A fitted model's guesses for possibly hypothetical materials.

With ML-r2SCAN meta-GGA, we obtain for LaCN2 (space group C2/c) a Debye temperature from the mean phonon frequency of 927 K.
Calculations on an I_S center in HoCsS2 (space group P6_3/mmc) (in the growth limit that most favours this defect) with ML-r2SCAN+rVV10 with HSE06 band edges (remark: further charges may be stable) yield a ΔEf(q = -1) with the Fermi energy at the VBM of 5.74 eV.